{"compound": "orthorhombic Al4SrO7", "space_group": "Pmn21", "system": "(100) facet, from the bulk band edges", "method": "ML-DFT-r2SCAN", "ionization potential (IP) [eV]": 6.47}
{"compound": "ZnInAsS", "space_group": "R3m", "system": "(11-20) surface, from the bulk band edges", "method": "ML-DFT-HSE06", "ionization potential (IP) [eV]": 5.16}
{"compound": "monoclinic Ba6N2S3", "space_group": "C2/m", "system": "(001) facet, from the bulk band edges", "method": "ML-DFT-r2SCAN", "ionization potential (IP) [eV]": 2.37}
{"compound": "triclinic MoCuO4", "space_group": "P-1", "system": "(101) facet, from the bulk band edges", "method": "ML-DFT-r2SCAN", "ionization potential (IP) [eV]": 7.35}
{"compound": "orthorhombic CuSO4", "space_group": "Pnma", "system": "(001) facet, from the bulk band edges", "method": "ML-DFT-HSE06", "ionization potential (IP) [eV]": 9.24}
{"compound": "orthorhombic GaInBaO4", "space_group": "Cmcm", "system": "(010) facet, from the bulk band edges", "method": "ML-DFT-HSE06", "ionization potential (IP) [eV]": 6.91}
{"compound": "triclinic BiCdV3O10", "space_group": "P-1", "system": "(010) facet, from the bulk band edges", "method": "ML-DFT-r2SCAN", "ionization potential (IP) [eV]": 7.79}
{"compound": "orthorhombic Zn3Tl2S4", "space_group": "Ibam", "system": "(110) facet, from the bulk band edges", "method": "ML-r²SCAN+rVV10", "ionization potential (IP) [eV]": 5.32}
{"compound": "rhombohedral CdRb4Br6", "space_group": "R-3c", "system": "(11-20) facet, from the bulk band edges", "method": "ML-DFT-HSE06", "ionization potential (IP) [eV]": 6.27}
{"compound": "tetragonal Sr2SiB2O7", "space_group": "P-421m", "system": "(100) facet, from the bulk band edges", "method": "ML-DFT-HSE06", "ionization potential (IP) [eV]": 7.03}
{"compound": "orthorhombic Mg2BaO3", "space_group": "Cmmm", "system": "(001) facet, from the bulk band edges", "method": "ML-DFT-r2SCAN", "ionization potential (IP) [eV]": 3.64}
{"compound": "tetragonal FeGeF7", "space_group": "P42/mmc", "system": "(211) facet, from the bulk band edges", "method": "ML-DFT-HSE06", "ionization potential (IP) [eV]": 12.03}
{"compound": "rhombohedral MnZnF6", "space_group": "R-3", "system": "(0001) facet, from the bulk band edges", "method": "ML-r²SCAN+U", "ionization potential (IP) [eV]": 10.83}
{"compound": "rhombohedral Ga32NiAs32", "space_group": "R3m", "system": "(10-14) facet, from the bulk band edges", "method": "ML-DFT-HSE06", "ionization potential (IP) [eV]": 5.06}
{"compound": "Bi2Al4S9", "space_group": "Pbam", "system": "(201) surface, from the bulk band edges", "method": "ML-DFT-r2SCAN", "ionization potential (IP) [eV]": 6.27}
{"compound": "YScO3", "space_group": "Pnma", "system": "(010) surface, from the bulk band edges", "method": "ML-DFT-HSE06", "ionization potential (IP) [eV]": 5.56}
{"compound": "monoclinic ZnAl2Se4O12", "space_group": "Pc", "system": "(010) facet, from the bulk band edges", "method": "ML-r²SCAN+U", "ionization potential (IP) [eV]": 7.82}
{"compound": "Na3CrO4", "space_group": "P21", "system": "(10-1) surface, from the bulk band edges", "method": "ML-DFT-HSE06", "ionization potential (IP) [eV]": 4.31}
{"compound": "tetragonal MoInSbO6", "space_group": "P42nm", "system": "(110) facet, from the bulk band edges", "method": "ML-r²SCAN+U", "ionization potential (IP) [eV]": 6.05}
{"compound": "rhombohedral NpLi2NaCl6", "space_group": "R3", "system": "(01-15) facet, from the bulk band edges", "method": "ML-r²SCAN+rVV10", "ionization potential (IP) [eV]": 5.63}
{"compound": "MoAsO3", "space_group": "P-1", "system": "(20-1) surface, from the bulk band edges", "method": "ML-DFT-HSE06", "ionization potential (IP) [eV]": 5.32}
{"compound": "BaAs4O7", "space_group": "Pnma", "system": "(001) surface, from the bulk band edges", "method": "ML-DFT-r2SCAN", "ionization potential (IP) [eV]": 5.73}
{"compound": "rhombohedral CaGd2O7B2", "space_group": "R32", "system": "(0001) facet, from the bulk band edges", "method": "ML-DFT-HSE06", "ionization potential (IP) [eV]": 5.10}
{"compound": "tetragonal GaTlTe2", "space_group": "I-42d", "system": "(100) facet, from the bulk band edges", "method": "ML-r²SCAN+rVV10", "ionization potential (IP) [eV]": 5.19}
{"compound": "Mn5O8", "space_group": "C2/m", "system": "(010) surface, from the bulk band edges", "method": "ML-r²SCAN+U", "ionization potential (IP) [eV]": 5.82}
{"compound": "rhombohedral MnBa2F7", "space_group": "R3", "system": "(10-11) facet, from the bulk band edges", "method": "ML-DFT-r2SCAN", "ionization potential (IP) [eV]": 5.94}
{"compound": "tetragonal Ga2InTlN4", "space_group": "I-42m", "system": "(102) facet, from the bulk band edges", "method": "ML-DFT-r2SCAN", "ionization potential (IP) [eV]": 5.44}
{"compound": "Sr2YGaS5", "space_group": "Cmc21", "system": "(100) surface, from the bulk band edges", "method": "ML-DFT-r2SCAN", "ionization potential (IP) [eV]": 5.39}
{"compound": "orthorhombic Sn4Ca23BaO32", "space_group": "Cmmm", "system": "(131) facet, from the bulk band edges", "method": "ML-DFT-r2SCAN", "ionization potential (IP) [eV]": 4.67}
{"compound": "cubic InSbF6", "space_group": "Fm-3m", "system": "(110) facet, from the bulk band edges", "method": "ML-DFT-HSE06", "ionization potential (IP) [eV]": 7.90}
{"compound": "cubic Ac2O3", "space_group": "Ia-3", "system": "(111) facet, from the bulk band edges", "method": "ML-DFT-HSE06", "ionization potential (IP) [eV]": 5.43}
{"compound": "rhombohedral AgYSeS", "space_group": "R-3m", "system": "(10-11) facet, from the bulk band edges", "method": "ML-r²SCAN+rVV10", "ionization potential (IP) [eV]": 5.82}